Estimated by a model fitted to DFT

## In0.5Ga0.5As, with In and Ga in alternate (001) planes (the real alloy is mostly random), Cr_i interstitial beside S on the As site
ML-HSE06 results
binding energy (attraction positive) for S_As(+1) + Cr_i(+1) → S_As–Cr_i(+2): -0.29 eV

## B3 AlAs, nearest-neighbor pair of a fluorine interstitial and selenium at an arsenic site
estimated HSE06 results
energy lowering upon pairing, Se_As(+1) + F_i(+1) → Se_As–F_i(+2): -0.33 eV

## wurtzite GaN, Br on N's site next to interstitial Li
ML-predicted HSE06 results
binding energy of the complex formed via Br_N(0) + Li_i(+1) → Br_N–Li_i(+1): 0.23 eV

## alpha-quartz GeO2 (P3121), complex of the Ga_Ge substitutional defect and one Cl atom in an interstitial position at nearest-neighbour separation
estimated HSE06 results
binding energy with the Fermi level at the conduction band's bottom: -0.19 eV

## zinc-blende GaAs (F-43m), F_As-V_As pair
ML-estimated HSE06 results
binding energy for F_As(0) + v_As(+1) → F_As–v_As(+1): 1.25 eV

## 3C-SiC (F-43m), Cl on C's site next to vanadium (V, which isn't a vacancy) on Si's site
surrogate HSE results
complex binding energy (isolated defects minus complex) for Fermi energy at the conduction band edge: 1.56 eV

## 2H-MoS2 (P63/mmc), nearest-neighbor pair of a Na interstitial and Al replacing a Mo atom
estimated HSE06 results
complex binding energy with E_F at mid-gap: 1.07 eV

## cubic ZnS, S vacancy beside substitutional Li on the Zn sublattice
ML-predicted HSE06 results
binding energy (positive if they attract) (Fermi level at the valence band's top): 1.17 eV

## zinc-blende CdTe, F_Te substitutional defect and one Na atom in place of a host Cd atom side by side
ML-estimated HSE06 results
binding energy of the neutral pair: 2.55 eV

## Hf0.5Zr0.5O2 in hafnia's polar orthorhombic form, with Hf and Zr in alternate (001) planes, Ga_O-Ti_Zr pair
ML-estimated HSE06 results
binding energy when E_F lies at the conduction band's bottom: -0.34 eV

## 2H-WSe2, Mn at a site normally held by W with the Mn_W substitutional defect as its nearest neighbour
surrogate HSE06 results
energy gain upon Mn_W(+1) + Mn_W(+1) → Mn_W–Mn_W(+2): -0.37 eV

## β-Ga2O3 (C2/m), In at a site normally held by Ga in the first coordination shell of the Co_i defect
surrogate HSE06 results
neutral-state association energy: -0.01 eV